Machine-learning estimates, not calculations

Formula & Functional & Remark & Work of separation [J/m²] \\
\hline
cubic Rb2S(111) deposited on perovskite YScO3(110) & ML-r2SCAN+rVV10 & - & 0.95 \\
P-3m1 AgScSe2(0001) on P63mc CdSe(11-20) & ML-r2SCAN+rVV10 & - & 0.71 \\
Fm-3m Au(100) on Pm-3m CoAl(111) & ML-r2SCAN+rVV10 & - & 3.28 \\
tetragonal Ta2B(001) deposited on cubic BaMoO3(100) & ML-r2SCAN+rVV10 & - & 4.61 \\
fcc Cu(100) deposited on orthorhombic IrSi(011) & ML-r2SCAN+rVV10 & - & 3.09 \\
monoclinic ZrTe3(001) deposited on cubic CaSe(100) & ML-r2SCAN+rVV10 & this method failed a lab check: work of separation & 0.31 \\
TaN(10-11) [P-62m] deposited on γ′-Cu3Al(001) & ML-r2SCAN+rVV10 & - & 2.38 \\
Pt(001) in contact with TiO2-terminated BaTiO3(001) & ML-r2SCAN+rVV10 & this method failed a lab check: a work of adhesion's change between two substrates & 1.49 \\
I4/mmm TaNi2(001) on P21/c Co2Al9(101) & ML-r2SCAN+rVV10 & - & 4.17 \\
cubic RbCl(100) deposited on cubic C(111) & ML-r2SCAN+rVV10 & - & 0.25 \\
monoclinic TaON(100) deposited on tetragonal CaO2(001) & ML-r2SCAN+rVV10 & - & 0.98 \\
fcc Pd(110) deposited on orthorhombic La4O4Se3(100) & ML-r2SCAN+rVV10 & this method failed a lab check: work of separation & 1.38 \\